Read every value below as a machine-learned estimate of what the stated method would give, not as a calculation or measurement. Some random noise has been added.

This section concerns Al<sub>2</sub>O<sub>3</sub>(11-20) (corundum structure) covered first with Cl at 11.2 atoms per nm² and then with Pd(001) (remark: this method failed a lab check: a work of adhesion's change between two substrates), whose work of separation in ML-estimated r2SCAN+rVV10 is 0.52 J/m².
ML-estimated HSE06 predicts the interstitial trapping energy for the Fe_i defect bound to a vacancy with three As on neighbouring lattice sites in diamond-cubic germanium (remark: all defects neutral) to be 3.30 eV.
Note on La<sub>2</sub>O<sub>3</sub>(0001) (A-type sesquioxide type) covered first with 1.2e15 Cl atoms per square centimetre and then with Cr(110) (remark: not checked against measurements): work of separation with ML-estimated r²SCAN is 0.7 J/m².
The table lists the ML-estimated HSE06 binding energy of the complex (neutral defects, positive if bound) for the Zr–Cr complex (Zr_i–Cr_i) in diamond-cubic Ge as 1.4 eV.
